Mg4Mn6B35 in P-4m2, single B ↔ Mn site swap, charge: 0 by ML-r2SCAN → energy cost of swapping two nearby atoms 3.40 eV